A fitted model's guesses for known or invented materials:

formula & theory & remark & result \\
\hline
Pm-3m CsCl(110) on P63mc PbI2(0001) [4H polytype] & ML-r2SCAN+rVV10 with HSE06 band edges & - & VBO (CsCl relative to PbI₂) -0.19 eV \\
cubic NaCl (100)/monoclinic PbTi₃O₇ (001) heterostructure & ML-r2SCAN+rVV10 with HSE06 band edges & - & VBO (NaCl relative to PbTi₃O₇) -1.12 eV \\
Pnma BiCuS2(001) on P63/mmc BN(0001) & ML-r2SCAN+rVV10 with HSE06 band edges & - & VBO (BiCuS₂ relative to BN) 0.69 eV \\
Amm2 BaTiO3(100) on P63mc ZnO(10-10) & ML-r2SCAN+rVV10 with HSE06 band edges & - & VBO (BaTiO₃ relative to ZnO) -0.36 eV \\
monoclinic HgCdO₂ (100)/monoclinic ZnSiO₃ (100) heterostructure & ML-r2SCAN+rVV10 with HSE06 band edges & - & VBO (HgCdO₂ relative to ZnSiO₃) 1.14 eV \\
rock-salt LiI (100)/SiO₂ (110) [I4̄2d] heterostructure & ML-r2SCAN+rVV10 with HSE06 band edges & - & VBO (LiI relative to SiO₂) 3.63 eV \\
cubic NaF (100)/rhombohedral BaSnF₆ (011̄2) heterostructure, lattice match 2 & ML-r2SCAN+rVV10 with HSE06 band edges & - & VBO (NaF relative to BaSnF₆) 1.90 eV \\
half-Heusler YNiSb (100)/tetragonal PbTiO₃ (100) heterostructure & ML-r2SCAN+rVV10 with HSE06 band edges & - & VBO (YNiSb relative to PbTiO₃) 2.72 eV \\
Pnnm Bi2O2S(011) on R-3m KLaS2(0001), fit 2 & ML-r2SCAN+rVV10 with HSE06 band edges & - & VBO (Bi₂O₂S relative to KLaS₂) -0.05 eV \\
rhombohedral CrBr₃ (0001)/cubic In₂O₃ (100) heterostructure & ML-r2SCAN+rVV10 with HSE06 band edges & - & VBO (CrBr₃ relative to In₂O₃) -0.45 eV \\
Cc Cu2GeSe3(010) on F-43m YPtSb(110) & ML-r2SCAN+rVV10 with HSE06 band edges & - & VBO (Cu₂GeSe₃ relative to YPtSb) -0.62 eV \\
rhombohedral KSmS₂ (101̄4)/Sr₂SnO₄ (111) [Pbam] heterostructure & ML-r2SCAN+rVV10 with HSE06 band edges & 4f levels left out & VBO (KSmS₂ relative to Sr₂SnO₄) 1.28 eV \\
R-3c Al2O3(01-12) on R-3m Cs2O(0001) & ML-r2SCAN+rVV10 with HSE06 band edges & - & VBO (Al₂O₃ relative to Cs₂O) -5.75 eV \\
rhombohedral CaCN₂ (112̄0)/orthorhombic Bi₂SiO₅ (100) heterostructure & ML-r2SCAN+rVV10 with HSE06 band edges & - & VBO (CaCN₂ relative to Bi₂SiO₅) 1.32 eV \\
Fm-3m CaF2(110) on R-3 Ba2BiSbO6(11-20), fit 2 & ML-r2SCAN+rVV10 with HSE06 band edges & - & VBO (CaF₂ relative to Ba₂BiSbO₆) -4.18 eV \\
orthorhombic RuP₂ (010)/hexagonal WSe₂ (0001) heterostructure & ML-r2SCAN+rVV10 with HSE06 band edges & - & VBO (RuP₂ relative to WSe₂) -0.73 eV \\
α-Mg₃Sb₂ (101̄1)/orthorhombic Ba₂ZnAs₂ (010) heterostructure & ML-r2SCAN+rVV10 with HSE06 band edges & - & VBO (Mg₃Sb₂ relative to Ba₂ZnAs₂) 0.36 eV \\
trigonal Ge₂Sb₂Te₅ (0001)/orthorhombic Ba₂PdF₆ (111) heterostructure, lattice match 2 & ML-r2SCAN+rVV10 with HSE06 band edges & - & VBO (Ge₂Sb₂Te₅ relative to Ba₂PdF₆) 1.89 eV \\
Fm-3m LiF(100) on Pm-3m BaSnO3(110) & ML-r2SCAN+rVV10 with HSE06 band edges & - & VBO (LiF relative to BaSnO₃) -2.29 eV \\
monoclinic HfZrO₄ (001) [ferroelectric hafnia (100)]/monoclinic GaTe (201̄) heterostructure & ML-r2SCAN+rVV10 with HSE06 band edges & - & VBO (HfZrO₄ relative to GaTe) -3.40 eV \\
P63/mmc BaAgP(0001) on Pnnm FeSe2(010) & ML-r2SCAN+rVV10 with HSE06 band edges & - & VBO (BaAgP relative to FeSe₂) 0.87 eV \\
cubic InSb (111)A/orthorhombic GeAsSe (001) heterostructure & ML-r2SCAN+rVV10 with HSE06 band edges & - & VBO (InSb relative to GeAsSe) 1.69 eV \\
ε-GaSe (0001)/pyrochlore Gd₂Ti₂O₇ (110) heterostructure & ML-r2SCAN+rVV10 with HSE06 band edges & 4f levels left out & VBO (GaSe relative to Gd₂Ti₂O₇) 1.48 eV \\
Cmc21 HfGeTe4(010) on Pmn21 Cu2MgSiSe4(110) & ML-r2SCAN+rVV10 with HSE06 band edges & - & VBO (HfGeTe₄ relative to Cu₂MgSiSe₄) 0.56 eV \\
orthorhombic Sr₂SnS₄ (100)/cubic Rb₂S (111) heterostructure & ML-r2SCAN+rVV10 with HSE06 band edges & - & VBO (Sr₂SnS₄ relative to Rb₂S) -1.04 eV \\
orthorhombic GeSe (001)/trigonal Ge₂As₂Te₅ (0001) heterostructure & ML-r2SCAN+rVV10 with HSE06 band edges & - & VBO (GeSe relative to Ge₂As₂Te₅) -0.04 eV \\
tetragonal Ba₂ZrO₄ (001)/cubic NaCl (110) heterostructure & ML-r2SCAN+rVV10 with HSE06 band edges & - & VBO (Ba₂ZrO₄ relative to NaCl) 1.66 eV \\
hexagonal ZnO (0001)B/cubic GaP (110) heterostructure & ML-r2SCAN+rVV10 with HSE06 band edges & - & VBO (ZnO relative to GaP) -1.61 eV \\
P63/mmc GaSe(0001) on P21/c NdCuS2(001) & ML-r2SCAN+rVV10 with HSE06 band edges & 4f levels left out & VBO (GaSe relative to NdCuS₂) 0.18 eV \\
tetragonal Ba₂ZrO₄ (110)/rhombohedral ZnTiO₃ (0001) heterostructure & ML-r2SCAN+rVV10 with HSE06 band edges & - & VBO (Ba₂ZrO₄ relative to ZnTiO₃) 0.80 eV \\
rhombohedral Sr₃P₂O₈ (0001)/tetragonal Bi₂O₂Se (103) heterostructure & ML-r2SCAN+rVV10 with HSE06 band edges & - & VBO (Sr₃P₂O₈ relative to Bi₂O₂Se) -1.56 eV \\
cubic Na₂S (111)/perovskite LaRhO₃ (110) heterostructure & ML-r2SCAN+rVV10 with HSE06 band edges & - & VBO (Na₂S relative to LaRhO₃) -0.82 eV \\